{"formula": "FeNbO2F4", "sg": "No. 1", "case": "(010) surface, from the bulk band edges", "xc": "ML-HSE06", "VBM depth below vacuum [eV]": 10.29}
{"formula": "LiNbO3", "sg": "R3c", "case": "Mg on Li's site, in the growth that favours it most", "xc": "ML-r2SCAN with HSE06 band edges", "remark": "further charges may be stable", "midgap formation energy [eV]": -1.45}
{"formula": "LiCe2CuO2Te2", "sg": "No. 115", "xc": "ML-r²SCAN", "predicted band gap [eV]": 0.63}
{"formula": "AlIn2Se3O", "sg": "No. 10", "case": "temperature: 300", "xc": "ML-r²SCAN", "Tr(κL)/3 of the isotopically pure material at room temperature (BTE, r2SCAN functional) [W m⁻¹ K⁻¹]": 3.6}